Properties predicted by machine learning (not simulated directly)

Task: estimate the ML-r²SCAN+rVV10 result for the hexagonal KSnAs(101̄0)/cubic InAs(110) interface, lattice match 2 (remark: this method failed a lab check).
Answer: interface separation energy 0.58 J/m^2

Task: estimate the ML-r²SCAN+rVV10 result for the orthorhombic NiFe₂O₄(100) [spinel (110)]/tetragonal CuInS₂(110) interface (remark: this method failed a lab check).
Answer: interface separation energy 1.32 J/m^2

Task: estimate the ML-r²SCAN+rVV10 result for the C-type Dy₂O₃(110)/orthorhombic RuSb₂(010) interface (remark: this method failed a lab check).
Answer: interface separation energy 0.61 J/m^2

Task: estimate the ML-r²SCAN+rVV10 result for the hexagonal CuScO₂(101̄0)/cubic Si(100) interface, lattice match 2 (remark: this method failed a lab check).
Answer: interface separation energy 1.37 J/m^2

Task: estimate the ML-r²SCAN+rVV10 result for the cubic LaH₂(110)/cubic PbS(110) interface (remark: this method failed a lab check).
Answer: interface separation energy 1.47 J/m^2

Q: What does ML-r²SCAN+rVV10 give for the tetragonal Ni₃P(100)/orthorhombic Zn₂SnO₄(010) [spinel (110)] interface (remark: this method failed a lab check)?
A: The interface separation energy is 2.23 J/m^2.

Task: estimate the ML-r²SCAN+rVV10 result for P63/mmc Mg(0001) on Cmce KO(111) (remark: this method failed a lab check).
Answer: interface separation energy 0.21 J/m^2

Q: What does ML-r²SCAN+rVV10 give for the cubic Laves phase NdMg₂(100)/orthorhombic Ru₅Si₃(010) interface (remark: this method failed a lab check)?
A: The interface separation energy is 3.29 J/m^2.

Q: What does ML-r²SCAN+rVV10 give for the tetragonal TaAs(001)/tetragonal BaTiO₃(100) interface (remark: this method failed a lab check)?
A: The interface separation energy is 2.98 J/m^2.

Task: estimate the ML-r²SCAN+rVV10 result for the cubic LaPt₂(110)/hexagonal Ru(0001) interface, lattice match 2 (remark: this method failed a lab check).
Answer: interface separation energy 3.53 J/m^2

Task: estimate the ML-r²SCAN+rVV10 result for the tetragonal Sr₂TiO₄(001)/monoclinic SrSiO₃(101̄) interface (remark: this method failed a lab check).
Answer: interface separation energy 0.64 J/m^2

Task: estimate the ML-r²SCAN+rVV10 result for F-43m GaP(110) on R-3m KDyS2(0001) (remark: this method failed a lab check).
Answer: interface separation energy 0.22 J/m^2

Task: estimate the ML-r²SCAN+rVV10 result for the NaCl-type NdS(100)/rhombohedral NaYS₂(101̄4) interface (remark: this method failed a lab check).
Answer: interface separation energy 0.76 J/m^2

Q: What does ML-r²SCAN+rVV10 give for I41/amd Sn(100) on Ibam V6Si5(110) (remark: this method failed a lab check)?
A: The interface separation energy is 2.09 J/m^2.

Q: What does ML-r²SCAN+rVV10 give for the body-centered cubic Na(110)/cubic Sc₃InN(110) interface (remark: this method failed a lab check)?
A: The interface separation energy is 0.99 J/m^2.

Q: What does ML-r²SCAN+rVV10 give for Pm-3m ScPt3(100) on Cmcm NbB(010), fit 2 (remark: this method failed a lab check)?
A: The interface separation energy is 5.15 J/m^2.

Task: estimate the ML-r²SCAN+rVV10 result for the cubic SrTiO₃(110)/tetragonal Ba₂SnO₄(001) interface (remark: this method failed a lab check).
Answer: interface separation energy 0.54 J/m^2

Task: estimate the ML-r²SCAN+rVV10 result for the hexagonal ZnO(0001)A/tetragonal CaHCl(001) interface (remark: this method failed a lab check).
Answer: interface separation energy 1.02 J/m^2

Q: What does ML-r²SCAN+rVV10 give for Fm-3m PaN(100) on Pnma Cr3C(001) (remark: this method failed a lab check)?
A: The interface separation energy is 4.09 J/m^2.

Task: estimate the ML-r²SCAN+rVV10 result for the orthorhombic RuSb₂(010)/cubic BP(100) interface, lattice match 2 (remark: this method failed a lab check).
Answer: interface separation energy 1.93 J/m^2

Q: What does ML-r²SCAN+rVV10 give for P63/mmc Lu(10-10) on Fm-3m TaN(100) (remark: this method failed a lab check)?
A: The interface separation energy is 3.04 J/m^2.

Q: What does ML-r²SCAN+rVV10 give for the high-temperature hexagonal BaAl₂O₄(0001)/cubic BaF₂(111) interface (remark: this method failed a lab check)?
A: The interface separation energy is 1.20 J/m^2.

Q: What does ML-r²SCAN+rVV10 give for the cubic ScAl₃(111)/tetragonal Ga₂AsP(001) [zincblende (100)] interface (remark: this method failed a lab check)?
A: The interface separation energy is 1.48 J/m^2.

Q: What does ML-r²SCAN+rVV10 give for the tetragonal TiAl(101)/monoclinic BiVO₄(010) interface (remark: this method failed a lab check)?
A: The interface separation energy is 2.68 J/m^2.

Task: estimate the ML-r²SCAN+rVV10 result for the hexagonal SrPd₅(0001)/hexagonal Nb₃Se₄(101̄0) interface, lattice match 2 (remark: this method failed a lab check).
Answer: interface separation energy 2.15 J/m^2

Task: estimate the ML-r²SCAN+rVV10 result for the trigonal Pd₃P₂S₈(0001)/cubic PbS(100) interface (remark: this method failed a lab check).
Answer: interface separation energy 0.21 J/m^2

Q: What does ML-r²SCAN+rVV10 give for the C11b TaNi₂(112)/half-Heusler NbFeSb(110) interface (remark: this method failed a lab check)?
A: The interface separation energy is 4.11 J/m^2.

Task: estimate the ML-r²SCAN+rVV10 result for the face-centered cubic Au(111)/skutterudite IrSb₃(110) interface (remark: this method failed a lab check).
Answer: interface separation energy 1.75 J/m^2

Q: What does ML-r²SCAN+rVV10 give for I4/mmm In(110) on P63/mmc MoSe2(0001) (remark: this method failed a lab check)?
A: The interface separation energy is 0.40 J/m^2.

Q: What does ML-r²SCAN+rVV10 give for Fm-3m BaO(100) on P42/mnm V8N(100) (remark: this method failed a lab check)?
A: The interface separation energy is 2.04 J/m^2.

Q: What does ML-r²SCAN+rVV10 give for the orthorhombic ThS₂(001)/cubic BP(110) interface (remark: this method failed a lab check)?
A: The interface separation energy is 0.99 J/m^2.

Q: What does ML-r²SCAN+rVV10 give for the face-centered cubic Pt(100)/trigonal Sc₂C(101̄0) interface, lattice match 3 (remark: this method failed a lab check)?
A: The interface separation energy is 4.76 J/m^2.